Approximate values from a learned model for possibly hypothetical materials (not first-principles results).

[ML-r²SCAN] Sr-Pd-Mn compound Sr₆PdMn (R3̄): spin polarisation of current = 2 %